BaGeSi in I4₁md, No. 109 | ML-r2SCAN | K_0: 50 GPa
Zn₅TeS₆ in P1, No. 1 | ML-r2SCAN+rVV10 | K_0: 61 GPa